## double perovskite Sr₂ScTaO₆ (P2₁/c)
ML-r²SCAN results
electronic dielectric permittivity ε_el (r2SCAN meta-GGA): 4.3